Approximate values from a learned model for materials that may not exist:

Formula	Space group	Theory	K0 [GPa]
BaSr₆TaTlSe₉	P1, #1	ML-r2SCAN+rVV10	42